{"formula": "AgSrBr5", "sg": "P-1", "xc": "ML-r2SCAN and HSE06", "optical dielectric constant": 5.76}
{"formula": "SrCaIn4O8", "sg": "Imma", "xc": "ML-DFT-r2SCAN", "estimated energy gap [eV]": 1.71}
{"formula": "orthorhombic CoAsS(010) on rhombohedral LaAlO3(01-12)", "xc": "ML-r2SCAN+rVV10 with HSE06 band edges", "hole barrier from CoAsS into LaAlO3 [eV]": 0.78}
{"formula": "TlTb2CuSe4", "sg": "Cmcm", "case": "(100) surface, from the bulk band edges", "xc": "ML-DFT-r2SCAN", "remark": "4f levels left out", "ionization potential [eV]": 4.76}
{"formula": "amorphous Sn75Ga13Si12 oxide", "xc": "ML-r2SCAN+rVV10", "remark": "a learned potential made the glass", "density [g/cc]": 5.94}
{"formula": "AgC6O2N2H5S", "sg": "P2_1/c", "xc": "ML-r2SCAN+U", "formation energy [eV/atom]": -0.15}
{"formula": "ZrTi2Ge", "sg": "P4_2/n", "xc": "ML-r2SCAN+rVV10", "G-modulus [GPa]": 65}
{"formula": "amorphous Ga82Hf18 oxide", "xc": "ML-r2SCAN+rVV10", "remark": "a learned potential made the glass", "formation energy [eV/atom]": -2.35}
{"formula": "Mg9O10", "sg": "P-1", "xc": "ML-r2SCAN+U", "formation energy [eV/atom]": -2.85}
{"formula": "amorphous Zn68La32 oxide", "xc": "ML-r2SCAN with HSE06's shift", "remark": "a learned potential made the glass; this method failed a lab check", "estimated Tauc optical gap [eV]": 3.26}
{"formula": "a-Si–Al–O–N (33.5 at.% Si, 5 at.% Al, 35.7 at.% O and 25.8 at.% N)", "xc": "ML-r2SCAN+rVV10", "remark": "a learned potential made the glass", "density [g/cc]": 2.73}
{"formula": "Sr3SbAs", "sg": "P2_1/c", "case": "(100) surface", "xc": "ML-r2SCAN+rVV10", "ionization potential [eV]": 3.21}
{"formula": "amorphous Ge57Sb27Se16", "xc": "ML-r2SCAN+rVV10", "remark": "a learned potential made the glass", "density [g/cc]": 5.42}
{"formula": "Sr2Mn2P2N", "sg": "C2/m", "xc": "ML-DFT-r2SCAN", "estimated energy gap [eV]": 0.00}
{"formula": "Li4Al3In2Cu6Te15", "sg": "P3m1", "xc": "ML-r2SCAN+rVV10", "G-modulus [GPa]": 13.4}
{"formula": "Cu3PSe2S2", "sg": "Fmm2", "case": "P vacancy", "xc": "ML-DD-RSH-CAM", "remark": "further charges may be stable", "(0/−) charge transition level above the VBM [eV]": 0.90}
{"formula": "monolayer GaSe on VTe2", "xc": "ML-r2SCAN+rVV10 with HSE06 band edges", "remark": "this method failed a lab check", "electron barrier height [eV]": 1.42}
{"formula": "Ba2ZnGa2", "sg": "Immm", "xc": "ML-DFT-r2SCAN", "free-carrier plasma frequency [eV]": 3.03}
{"formula": "NH4V(NH3)O(WO4)", "sg": "P2_1", "xc": "ML-r2SCAN+U+rVV10", "G-modulus [GPa]": 19.5}
{"formula": "ThZn5Si3", "sg": "I4mm", "xc": "ML-DFT-r2SCAN", "incompressibility [GPa]": 95}
{"formula": "a-La–Mg–O (31.2 at.% La, 11 at.% Mg and 57.8 at.% O)", "xc": "ML-r2SCAN+rVV10", "remark": "a learned potential made the glass", "formation energy [eV/atom]": -3.45}
{"formula": "a-Ge–Ga–Na–B–O (15 at.% Ge, 13.8 at.% Ga, 8.9 at.% Na, 2.8 at.% B and 59.4 at.% O)", "xc": "ML-r2SCAN+rVV10", "remark": "a learned potential made the glass", "density [g/cc]": 4.03}
{"formula": "Pt12Co6In", "sg": "Im-3", "xc": "ML-DFT-r2SCAN", "free-carrier plasma frequency [eV]": 3.74}
{"formula": "Si7Pt2N12", "sg": "Cm", "xc": "ML-r2SCAN+rVV10", "formation energy [eV/atom]": -0.90}
{"formula": "NbRu2", "sg": "Fd-3m", "xc": "ML-DFT-r2SCAN", "formation energy [eV/atom]": -0.06}
{"formula": "ScZr2Sb", "sg": "I-4", "xc": "ML-DFT-r2SCAN", "G-modulus [GPa]": 45.9}
{"formula": "a-Al0.7Ta0.3O1.8 on single-layer WSe2", "xc": "ML-r2SCAN with hybrid band edges", "remark": "a learned potential made the glass; this method failed a lab check", "conduction band offset (CBO, Al0.7Ta0.3O1.8 relative to WSe2) [eV]": 1.02}
{"formula": "Ga2SeS", "sg": "P63mc", "case": "interstitial Ga", "xc": "ML-DFT-HSE06", "remark": "further charges may be stable", "(0/−) charge transition level above the VBM [eV]": 1.55}
{"formula": "Si impurity in Co at T = 900 K", "xc": "ML-DFT-r2SCAN", "free energy change per solute atom on segregation from the bulk to grain boundaries [eV]": -0.28}
{"formula": "Zr4CoGe", "sg": "P4/mcc", "xc": "ML-DFT-r2SCAN", "electrical resistivity at 300 K [μΩ·cm]": 111}
{"formula": "GaAsSb (Sb content 87.5%)–AlGaSb (Al content 93.75%) heterointerface, coherently strained to (001)-oriented In0.75Al0.25As", "xc": "ML-HSE06+SOC", "remark": "this method failed a lab check", "electron barrier from GaAs0.125Sb0.875 into Al0.9375Ga0.0625Sb [eV]": 0.28}
{"formula": "BiIn3Te6", "sg": "P-1", "case": "temperature: 300", "xc": "ML-DFT-r2SCAN", "lattice contribution to the thermal conductivity at 300 K (directional average, single isotope per element, r2SCAN + BTE) [W/(m K)]": 0.53}